crystal  symmetry  case  functional  remark  result
CaMg2As2(0001) (P-3m1)/Al2O3(11-23) (R-3c) heterostructure, lattice match 2  -  -  ML-r2SCAN+rVV10 with HSE06 band edges  -  valence band step from Al2O3 to CaMg2As2 4.16 eV
hexagonal Zr  P63/mmc, No. 194  dilute Al solute  ML-r2SCAN  -  solution energy referenced to the solute's elemental chemical potential -0.83 eV
monoclinic GaBiO3  Pm, No. 6  -  ML-r2SCANh  without LO-TO splitting  highest Γ-point phonon frequency 685 cm-1
Au(111) on GaN(11−20) (wurtzite structure)  -  -  ML-r2SCAN+rVV10 with HSE06 band edges  -  E_c − E_F at the interface 1.45 eV
N impurity in Ir at T = 850 K  -  -  ML-r2SCAN  -  GB segregation free energy -1.10 eV
monoclinic ScSbMoO7  C2/c, No. 15  V_O^{0} defect, O-rich conditions  ML-r2SCAN  -  ΔE_f 2.66 eV
orthorhombic Fe3Ni3Ta2  Pmmm, No. 47  -  ML-r2SCAN  -  estimated band gap E_g 0.00 eV
amorphous 69Al2O3·26Sc2O3·5La2O3  -  -  ML-r2SCAN+rVV10  a learned potential made the glass  E 137 GPa
monoclinic OsLa2NaO6  P21/c, No. 14  -  ML-HSE06  -  clamped-ion dielectric permittivity ε(∞) 4.44
amorphous As53Ge20Te27  -  -  ML-r2SCAN+rVV10  a learned potential made the glass  E 27.7 GPa
Ge/Si0.84375Ge0.15625 heterojunction, (110) orientation, at the in-plane lattice constant of GaAs  -  -  ML-HSE06+SOC  this method failed a lab check  valence band step from Si0.84375Ge0.15625 to Ge 0.51 eV
K4W3Mo3O20  P21  -  ML-r2SCAN+U  -  formation energy -2.20 eV per atom
triclinic Ag3HSe2O8  P-1, No. 2  Ag_i defect  ML-r2SCAN with HSE06 band edges  further charges may be stable  (+1/0) level relative to the valence band maximum 2.30 eV
Ba16MoTe7O40  P-1  -  ML-r2SCAN  -  valence-band hole effective mass 10.8 m₀
amorphous SiO2/HfO2 gate stack with 75% Ti–25% Mg oxide dipole layer  -  -  ML-r2SCAN  a learned potential made the glass; this method failed a lab check; the HfO2 is largely crystalline  V_th shift -0.132 V
TiO2-terminated SrTiO3(001)–NiAl(110) interface  -  -  ML-r2SCAN+rVV10  this method failed a lab check  work of interfacial separation per unit area 1.30 J/m^2